triclinic HfZrO4(001) [baddeleyite (001)] grown on Ba3GeO(010) by ML-r2SCAN+rVV10 (remark: this method failed a lab check) -> work of separation 1.33 J/m²
LaRh2(100) grown on NiO(100) by ML-r2SCAN+rVV10 (remark: this method failed a lab check) -> work of separation 2.18 J/m²
Rb2O(111) grown on GeS(100) by ML-r2SCAN+rVV10 (remark: this method failed a lab check) -> work of separation 0.33 J/m²
BaTiF6(11-20) grown on Sr2Nb2O7(010) by ML-r2SCAN+rVV10 (remark: this method failed a lab check) -> work of separation 0.55 J/m²
Fm-3m KF(100) on P-4m2 InGaAs2(100) [zincblende (110)] by ML-r2SCAN+rVV10 (remark: this method failed a lab check) -> work of separation 0.27 J/m²
C2/m CuNbO3(110) on P-3m1 La2O3(01-11) by ML-r2SCAN+rVV10 (remark: this method failed a lab check) -> work of separation 1.36 J/m²
NdMg2(100) grown on InS(100) by ML-r2SCAN+rVV10 (remark: this method failed a lab check) -> work of separation 2.09 J/m²
Pm-3m AuZn(111) on Pnma PbBr2(101) by ML-r2SCAN+rVV10 (remark: this method failed a lab check) -> work of separation 0.61 J/m²